Approximate values from a learned model for possibly hypothetical materials

At the ML-r2SCAN level, Rh2Si (Pnma) shows a direction-averaged coefficient of linear thermal expansion (CLTE) at 300 K of 8.7 ppm/K.

According to ML-r2SCAN, quasi-harmonic to first order, SrLaScTe4 (Pnma) has an α_V/3 at 300 K (r2SCAN) of 14.0 ppm/K.